ML-r2SCAN+rVV10 predicts that a Pna21 MgGeN2(100)/P-3m1 MgCl2(0001) stack (remark: this method failed a lab check) has a work of separation of 0.26 J/m². ML-r2SCANh predicts that Lu4SiW3O16 (space group Pna21, #33) (remark: without LO-TO splitting) has a highest zone-center phonon frequency of 983 cm⁻¹.